ML estimates for materials that may not exist (not simulated directly)

With ML-r2SCAN+U, we obtain for RbU4Tl7I8Br16 (space group P1) a formation energy of -1.29 eV per atom. With ML-HSE06, we obtain for BaYCu2O5 (space group P4/mmm, no. 123) an estimated band gap of 0.00 eV. With ML-r2SCAN+rVV10, we obtain for amorphous La34Hf29Ba20Cr17 oxide (remark: a learned potential made the glass) a formation energy of -3.41 eV/atom. With ML-r2SCAN+rVV10, we obtain for CsTlRe2O8 (space group P-3m1, no. 164) a hole mass of 3.8 m_e. Calculations on 1L-HfS2 on a TiC (100) electrode with ML-r2SCAN+rVV10 yield a unrelaxed work of separation of 0.53 J/m². With ML-r2SCAN, we obtain for the (10-11) facet of P2Ni7 (space group P-3m1, no. 164) a surface energy of 1.85 J/m². With ML-r2SCAN+rVV10 with HSE06 band edges, we obtain for 1L-BiOBr on a Nb2CS2 electrode (remark: this method failed a lab check) an electron barrier of 0.86 eV. With ML-r2SCAN+rVV10 with HSE06 band edges, we obtain for Cl_O in barium peroxide (space group Pnma, no. 62) (under the most favorable growth conditions for the defect) (remark: further charges may be stable) a formation energy with Fermi level in mid gap of 2.02 eV. Calculations on UZr2Ge2 (space group I4/mmm, no. 139) with ML-r2SCAN yield a plasma frequency of 2.46 eV. Calculations on interstitial N in MgZrN2 (space group Imm2) with ML-HSE06 (remark: further charges may be stable) yield a transition level above valence band (+1/0) of 0.90 eV. With an ML model of the study of adsorption in HSE06+D4 (starting from r2SCAN's structures), we obtain for the (1 0 -1) facet of ZnTi6C4 (space group C2/m, no. 12) an adsorption energy of O by HSE06+D4 of -3.23 eV. Calculations on the (Au_Sn + Sn_Au) defect complex in AuSn4 (space group Ccce, no. 68) (charge: 0) with ML-r2SCAN yield an energy to exchange two nearby atoms of 0.69 eV. Calculations on La0.55Ti0.32Hf0.13O1.725 glass with ML-r2SCAN (remark: a learned potential made the glass) yield a static dielectric constant of 23.9. With ML-r2SCAN+U, we obtain for Mn3Ga3Fe11O26 (space group Pnma) an estimated band gap of 0.98 eV. Calculations on MnZn2Sb3Pd3 (space group P1, no. 1) with ML-r2SCAN yield a bulk modulus of 97 GPa. With ML-r2SCAN+rVV10 with HSE06 band edges, we obtain for Cl_O in Bi2O2(SeO3) (space group Aem2, no. 39) (remark: further charges may be stable) a transition level above valence band (0/-1) of 2.64 eV.